Machine-learning estimates, not calculations

ML-predicted r²SCAN+rVV10 run on P63/mmc Nb2AlC(0001) on F-43m SiC(110) (remark: this method failed a lab check: work of separation) finished: work of separation = 4.38 J/m²